ML-r²SCAN predicts that MoCo2B4 (Immm) has a states at Fermi level with spin-orbit coupling of 0.25 per eV per atom.
ML-r²SCAN predicts that Li2Y2Zr2VPt (P3m1) has a states at Fermi level with spin-orbit coupling of 0.60 per eV per atom.
ML-r²SCAN gives Pt2ZnAu3 (Pmc21) a states at Fermi level with spin-orbit coupling of 0.32 per eV per atom.
ML-r²SCAN gives TaW4Ir5 (P4/mmm) a states at Fermi level with spin-orbit coupling of 0.48 per eV per atom.
ML-r²SCAN gives KTl4W3O12 (Im-3m) a states at Fermi level with spin-orbit coupling of 0.17 per eV per atom.
ML-r²SCAN predicts that Zn3Cu3Si2Ni8 (C222) has a states at Fermi level with spin-orbit coupling of 0.43 per eV per atom.
ML-r²SCAN gives RhIrPd (P-3m1) a states at Fermi level with spin-orbit coupling of 1.3 per eV per atom.
ML-r²SCAN predicts that Mg3Pt4Cr7 (C2/m) has a states at Fermi level with spin-orbit coupling of 0.38 per eV per atom.
ML-r²SCAN gives V2Pd6Cu (I422) a states at Fermi level with spin-orbit coupling of 0.7 per eV per atom.
ML-r²SCAN predicts that BaZn3 (P63/mmc) has a states at Fermi level with spin-orbit coupling of 0.61 per eV per atom.
ML-r²SCAN predicts that La3ScNi8Ge6Pt2 (P-4m2) has a states at Fermi level with spin-orbit coupling of 0.7 per eV per atom.
ML-r²SCAN gives Pd5Bi6 (Immm) a states at Fermi level with spin-orbit coupling of 0.45 per eV per atom.